# A fitted model's guesses for known or invented materials (not calculations)

ML-r2SCAN with HSE06 band edges predicts that lithium at the cadmium position (Li(Cd)) in Cd1 Cu2 Ge1 S1 Se3 (#8) (under the most favorable growth conditions for the defect) (remark: further charges may be stable) has a defect formation energy at the valence band maximum (q = -1) of 0.69 eV.
ML-r2SCAN with HSE06 band edges predicts that oxygen at the arsenic position (O(As)) in gallium monoarsenide (GaAs) (#216) (under the most favorable growth conditions for the defect) (remark: further charges may be stable) has a defect formation energy at the valence band maximum (q = -1) of 3.41 eV.
ML-r2SCAN+rVV10 with HSE06 band edges gives Te on Tl's site in Tl2BaTe2 (R-3m) (in the growth that favours it most) (remark: further charges may be stable) a defect formation energy at the valence band maximum (q = -1) of 1.66 eV.
ML-r2SCAN+rVV10 with HSE06 band edges gives interstitial H in HgCdTe2 (P3m1) (in the growth that favours it most) (remark: further charges may be stable) a defect formation energy at the valence band maximum (q = -1) of 2.78 eV.
ML-r2SCAN with HSE06 band edges gives nitrogen at the tellurium position (N(Te)) in potassium tellurate(IV) (K₂TeO₃) (#147) (under the most favorable growth conditions for the defect) (remark: further charges may be stable) a defect formation energy at the valence band maximum (q = -1) of 5.90 eV.
ML-r2SCAN with HSE06 band edges gives fluorine at the tellurium position (F(Te)) in Be3 Te4 Zn1 (#215) (under the most favorable growth conditions for the defect) (remark: further charges may be stable) a defect formation energy at the valence band maximum (q = -1) of 4.24 eV.
ML-r2SCAN+rVV10 with HSE06 band edges gives carbon at the antimony position (C(Sb)) in S1 Sb2 Te2 (#166) (under the most favorable growth conditions for the defect) (remark: further charges may be stable) a defect formation energy at the valence band maximum (q = -1) of 3.03 eV.
ML-r2SCAN with HSE06 band edges gives chlorine at the oxygen position (Cl(O)) in Au2 Ba1 O8 Sr4 (#139) (under the most favorable growth conditions for the defect) (remark: further charges may be stable) a defect formation energy at the valence band maximum (q = -1) of 4.93 eV.
ML-r2SCAN with HSE06 band edges gives a hydrogen interstitial (Hᵢ) in yttrium digermanate (Y₂Ge₂O₇) (#227) (under the most favorable growth conditions for the defect) (remark: further charges may be stable) a defect formation energy at the valence band maximum (q = -1) of 6.70 eV.
ML-r2SCAN with HSE06 band edges gives Mg vacancy in MgPb4Se5 (P3m1) (in the growth that favours it most) (remark: further charges may be stable) a defect formation energy at the valence band maximum (q = -1) of 0.93 eV.
ML-r2SCAN with HSE06 band edges gives Cu on Ag's site in Ag3Cu3Ge2S8 (P6322) (in the growth that favours it most) (remark: further charges may be stable) a defect formation energy at the valence band maximum (q = -1) of 1.76 eV.
ML-r2SCAN with HSE06 band edges gives oxygen at the phosphorus position (O(P)) in Al1 P3 Si1 (#62) (under the most favorable growth conditions for the defect) (remark: further charges may be stable) a defect formation energy at the valence band maximum (q = -1) of 3.54 eV.
ML-r2SCAN+rVV10 with HSE06 band edges predicts that O vacancy in TiSrO3 (P21/m) (in the growth that favours it most) (remark: further charges may be stable) has a defect formation energy at the valence band maximum (q = -1) of 6.38 eV.
ML-r2SCAN+rVV10 with HSE06 band edges gives F on S's site in PS2 (P21) (in the growth that favours it most) (remark: further charges may be stable) a defect formation energy at the valence band maximum (q = -1) of 2.54 eV.
ML-r2SCAN+rVV10 with HSE06 band edges gives a cadmium antisite on the beryllium site (Cd(Be)) in Be1 Cd3 Te4 (#121) (under the most favorable growth conditions for the defect) (remark: further charges may be stable) a defect formation energy at the valence band maximum (q = -1) of 2.71 eV.
ML-r2SCAN with HSE06 band edges gives F vacancy in AlF3 (R-3c) (in the growth that favours it most) (remark: further charges may be stable) a defect formation energy at the valence band maximum (q = -1) of 10.63 eV.
ML-r2SCAN with HSE06 band edges gives phosphorus at the silicon position (P(Si)) in barium fluosilicate (BaSiF₆) (#166) (under the most favorable growth conditions for the defect) (remark: further charges may be stable) a defect formation energy at the valence band maximum (q = -1) of 8.82 eV.
ML-r2SCAN with HSE06 band edges gives magnesium at the scandium position (Mg(Sc)) in Au1 Sc1 Sn1 (#216) (under the most favorable growth conditions for the defect) (remark: further charges may be stable) a defect formation energy at the valence band maximum (q = -1) of 0.22 eV.
ML-r2SCAN with HSE06 band edges gives an oxygen interstitial (Oᵢ) in O8 Si1 Zr3 (#121) (under the most favorable growth conditions for the defect) (remark: further charges may be stable) a defect formation energy at the valence band maximum (q = -1) of 6.09 eV.
ML-r2SCAN with HSE06 band edges predicts that N on O's site in Ca2HfO4 (Pbam) (in the growth that favours it most) (remark: further charges may be stable) has a defect formation energy at the valence band maximum (q = -1) of 4.03 eV.
ML-r2SCAN with HSE06 band edges predicts that a gallium vacancy (V(Ga)) in Ca3 Ga2 P4 (#15) (under the most favorable growth conditions for the defect) (remark: further charges may be stable) has a defect formation energy at the valence band maximum (q = -1) of 2.81 eV.
ML-r2SCAN with HSE06 band edges gives scandium at the hafnium position (Sc(Hf)) in hafnium(IV) oxide (HfO₂) (#137) (under the most favorable growth conditions for the defect) (remark: further charges may be stable) a defect formation energy at the valence band maximum (q = -1) of 2.95 eV.
ML-r2SCAN with HSE06 band edges gives an indium antisite on the scandium site (In(Sc)) in Ba2 In1 S5 Sc1 (#36) (under the most favorable growth conditions for the defect) (remark: further charges may be stable) a defect formation energy at the valence band maximum (q = -1) of 3.08 eV.
ML-r2SCAN+rVV10 with HSE06 band edges predicts that germanium at the antimony position (Ge(Sb)) in K2 Na1 Sb1 (#225) (under the most favorable growth conditions for the defect) (remark: further charges may be stable) has a defect formation energy at the valence band maximum (q = -1) of 1.77 eV.
ML-r2SCAN+rVV10 with HSE06 band edges gives Ga on Sb's site in GaSb (P63mc) (in the growth that favours it most) (remark: further charges may be stable) a defect formation energy at the valence band maximum (q = -1) of 1.19 eV.
ML-r2SCAN+rVV10 with HSE06 band edges gives a hydrogen interstitial (Hᵢ) in gallium monotelluride (GaTe) (#194) (under the most favorable growth conditions for the defect) (remark: further charges may be stable) a defect formation energy at the valence band maximum (q = -1) of 1.97 eV.
ML-r2SCAN with HSE06 band edges gives lithium at the zinc position (Li(Zn)) in zinc metaphosphate (ZnP₂O₆) (#15) (under the most favorable growth conditions for the defect) (remark: further charges may be stable) a defect formation energy at the valence band maximum (q = -1) of 3.10 eV.
ML-r2SCAN+rVV10 with HSE06 band edges predicts that rhenium at the molybdenum position (Re(Mo)) in molybdenum(IV) telluride (MoTe₂) (#187) (under the most favorable growth conditions for the defect) (remark: further charges may be stable) has a defect formation energy at the valence band maximum (q = -1) of 2.33 eV.
ML-r2SCAN+rVV10 with HSE06 band edges predicts that V on Mg's site in MgCdZn2Te4 (I-42m) (in the growth that favours it most) (remark: further charges may be stable) has a defect formation energy at the valence band maximum (q = -1) of 3.46 eV.
ML-r2SCAN+rVV10 with HSE06 band edges predicts that Bi on Te's site in Al2Te3 (I41md) (in the growth that favours it most) (remark: further charges may be stable) has a defect formation energy at the valence band maximum (q = -1) of 2.60 eV.
ML-r2SCAN with HSE06 band edges gives a hydrogen interstitial (Hᵢ) in Bi4 O11 V2 (#13) (under the most favorable growth conditions for the defect) (remark: further charges may be stable) a defect formation energy at the valence band maximum (q = -1) of 4.36 eV.
ML-r2SCAN+rVV10 with HSE06 band edges gives tellurium at the bromine position (Te(Br)) in Br3 In1 K1 (#147) (under the most favorable growth conditions for the defect) (remark: further charges may be stable) a defect formation energy at the valence band maximum (q = -1) of 3.08 eV.